Surrogate-model predictions

Q: What does ML-r²SCAN+rVV10 give for Pr2O2Te(101) [I4/mmm] with a BaTe2(112) [I4/mcm] overlayer?
A: The ideal work of separation is 0.7 J m-2.

Q: What does ML-r²SCAN+rVV10 give for MgPd(111) [Pm-3m] with a Tc(10-10) [P63/mmc] overlayer?
A: The ideal work of separation is 3.3 J m-2.